Machine-learning estimates, not calculations

We ran ML-r²SCAN+rVV10 on Pnma LaGaO3(100) on Pnma LaRhO3(001) and found that its work of separation is 3.1 J/m^2. When MgB2(10-10) (P6/mmm) on top of ZrRh3(110) (Pm-3m) is calculated with ML-r²SCAN+rVV10, the work of separation is 5.3 J/m^2. We ran ML-r²SCAN+rVV10 on the RuAl(110)/Pd2Si(11−21) (Fe2P type) interface (remark: this method has passed no lab check, and failed one on pairs that react) and found that its work of separation is 3.6 J/m^2. When Cu3Sn(100) (Pmmn) on top of ZrPtGe(101) (Pnma) is calculated with ML-r²SCAN+rVV10, the work of separation is 2.6 J/m^2. When LaB6(111) (Pm-3m) on top of K3P(0001) (P63/mmc) is calculated with ML-r²SCAN+rVV10 (remark: this method failed a lab check: work of separation), the work of separation is 1 J/m^2. When Im-3m Mo(110) on Pm-3m NbO(100) is calculated with ML-r²SCAN+rVV10, the work of separation is 4.6 J/m^2. We ran ML-r²SCAN+rVV10 on the Be(0001)/Si-terminated RuSi(111) (caesium chloride type) interface (remark: this method has passed no lab check, and failed one on pairs that react) and found that its work of separation is 2.7 J/m^2. When PrHg(110) (Pm-3m) on top of NbTe4(110) (P4/mcc) is calculated with ML-r²SCAN+rVV10, the work of separation is 1.6 J/m^2. When Nb(111) (Im-3m) on top of LaPt2(100) (Fd-3m) is calculated with ML-r²SCAN+rVV10, the work of separation is 3.6 J/m^2. When MoO2(101) (P42/mnm) on top of Ti3Ge(101) (I-4) is calculated with ML-r²SCAN+rVV10, the work of separation is 4 J/m^2. When R3m NiS(11-20) on Pm-3m NdCd(100) is calculated with ML-r²SCAN+rVV10, the work of separation is 3.6 J/m^2. We ran ML-r²SCAN+rVV10 on PbF2(111) (Fm-3m) on top of AlSb(110) (F-43m) and found that its work of separation is 1 J/m^2. We ran ML-r²SCAN+rVV10 on SrHg(100) (Pm-3m) on top of W(100) (Im-3m) and found that its work of separation is 2.4 J/m^2. We ran ML-r²SCAN+rVV10 on RbHgF3(110) (Pm-3m) on top of Ca3SiO(100) (Pnma) and found that its work of separation is 3.1 J/m^2. When ZrSiO4(100) (I41/amd) on top of Ba2ZnN2(110) (I4/mmm) is calculated with ML-r²SCAN+rVV10, the work of separation is 0.7 J/m^2. We ran ML-r²SCAN+rVV10 on Fm-3m Pt(100) on P4/mmm TiAl(110) and found that its work of separation is 6.5 J/m^2.